NaNbCl6 homobilayer; ML-r2SCAN+rVV10 (remark: this method failed a lab check); interlayer separation energy: 0.219 J m-2
Be3O2S in Cc; ML-r2SCAN+rVV10; shear elastic modulus: 113 GPa
Ge23.5B5.8Mg4.3Al2.5O63.8 glass; ML-r2SCAN meta-GGA (remark: a learned potential made the glass); ε(0): 6.62
K2Te2O7 in P2_1/c; ML-r2SCANh; high-frequency dielectric constant: 3.16
OsWGe2(101) surface in Pnma; ML-r2SCAN+rVV10; surface energy: 1.64 J m-2
Mn(C5H3O2Br2)(Br3) in P2_1/c; ML-r2SCAN meta-GGA; r2SCAN high-frequency relative permittivity: 3.16
monolayer SnSe2 on CuZn(110); ML-r2SCAN+rVV10 with HSE06 band edges (remark: this method failed a lab check); Schottky barrier Φn: 0.28 eV
MgNiGe in Pnma, neutral germanium vacancy, Ge-rich chemical potentials; ML-r2SCAN meta-GGA; ΔEf: 2.08 eV
InP/GaAs0.125Sb0.875 heterostructure, (001) orientation, at the in-plane lattice constant of InP; ML-HSE06+SOC (remark: this method failed a lab check); Ev(InP) - Ev(GaAs0.125Sb0.875): -1.16 eV
tribarium diphosphide in P-3m1; ML-r2SCAN+rVV10; effective mass of holes: 0.49 m_e
Ti16.8Mg11.1Ta7.9O64.3 glass; ML-r2SCAN+rVV10 (remark: a learned potential made the glass); Young's modulus of elasticity: 116 GPa
beta-SrGe(PO4)2(101) surface, from the bulk band edges; ML-r2SCAN meta-GGA; VBM depth below vacuum: 8.05 eV
Rh(100)/1L-WSSe (S side down) junction; ML-r2SCAN+rVV10 with HSE06 band edges (remark: this method failed a lab check); Schottky barrier Φn: 0.80 eV
CaBi2Se4 in Cmcm; ML-HSE06 hybrid DFT; estimated energy gap: 1.20 eV
Ca(001) on Ga2O3(0001) (corundum type); ML-r2SCAN+rVV10 (remark: this method failed a lab check); work of separation (WoS): 2.50 J m-2
BiTiTaO6(0001) surface in P-31c; ML-r2SCAN meta-GGA; surface energy: 0.52 J m-2
La21.4K19B7.1O52.4 glass; ML-r2SCAN meta-GGA (remark: a learned potential made the glass); ε(0): 16.0
Sn26.4Y3.5In3.1Ga1.7O65.3 glass; ML-r2SCAN meta-GGA (remark: a learned potential made the glass); ε(0): 15.0
KHf2SbS6 in P-31m, Sb_K–K_Sb double antisite, charge: 0; ML-r2SCAN+rVV10; energy required to interchange two atoms on nearby lattice sites: 1.65 eV
Nb12V2NiPd(102) surface in P1; ML-r2SCAN+rVV10; vacuum work function: 3.96 eV
AlB3C3 in C2/m; ML-r2SCAN meta-GGA; estimated energy gap: 1.17 eV
Cu3Au(111) on monoclinic tungsten trioxide-structured WO3(010); ML-r2SCAN+rVV10 with HSE06 band edges; Schottky barrier Φn: 0.04 eV
C8H20Cl4N2Pb in P2_1/c; ML-r2SCAN+rVV10; estimated energy gap: 3.35 eV
InAs0.375P0.625/In0.25Al0.75As0.375Sb0.625 on GaSb(110); ML-HSE06+SOC (remark: this method failed a lab check); Ev(InAs0.375P0.625) - Ev(In0.25Al0.75As0.375Sb0.625): -0.31 eV